Calculated results with some random noise added

Calculations on a Mg-for-Al substitution adjacent to a F-for-O substitution in alpha-Al₂O₃ (space group R3̄c) with approximate HSE yield a pairing energy for F_O⁺ + Mg_Al⁰ ⇌ (F_O–Mg_Al)⁺ (energy released on pairing) of 0.77 eV. With approximate HSE, we obtain for a Mg-for-Si substitution adjacent to a C-on-Si antisite in 4H-SiC a (−/2−) charge transition level above the VBM of 1.74 eV. With approximate HSE, we obtain for a W-for-Hf substitution adjacent to a Sn-for-Hf substitution in baddeleyite-type HfO₂ a (+/0) charge transition level above the VBM of 3.73 eV. With approximate HSE, we obtain for an interstitial Li atom adjacent to a single vacancy in c-Si (remark: the atom fills the vacancy) a pairing energy for Va_Si⁻ + Liᵢ⁺ ⇌ (Va_Si–Liᵢ)⁰ (energy released on pairing) of 0.99 eV. Calculations on a Zr-for-Al substitution adjacent to a Mg-for-Al substitution in 2H-AlN with approximate HSE yield a (+/0) charge transition level above the VBM of -0.25 eV. Calculations on a Sc-for-Zr substitution adjacent to a Mg-for-Zr substitution in monoclinic ZrO₂ with approximate HSE yield a pairing energy for Fermi level at the conduction band minimum (energy released on pairing) of -0.36 eV. With approximate HSE, we obtain for an Y-for-Hf substitution adjacent to a Ga-for-Hf substitution in ordered Hf₀.₅Zr₀.₅O₂ (space group Pc) (chemically ordered alloy) (remark: the host may rearrange around Ga_Hf–Y_Hf(+1); the host may rearrange around Ga_Hf–Y_Hf(0)) a (+/0) charge transition level above the VBM of 0.95 eV.